ML estimates for real and hypothetical materials

According to ML-r2SCAN, La2Ga4Se6O3 in Cm (remark: without LO-TO splitting) has a highest optical phonon frequency at Γ of 634 cm⁻¹.